ML-r2SCAN predicts that TiNb7Tl35Tc7Au14 [No. 146] has an estimated electronic band gap of 0.00 eV.